Estimated by a model fitted to DFT

cadmium telluride, V(Te)-mediated C(Te) diffusion, neutral by ML-predicted r2SCAN => migration barrier 1.65 eV
4H-silicon carbide (P6₃mc), V(Si)-mediated Bi(Si) diffusion, -1 charge state by ML-predicted r2SCAN => migration barrier 4.46 eV
rutile titania (P4₂/mnm), tungsten interstitial migration, +2 charge state by ML-HSE06 => migration barrier 1.89 eV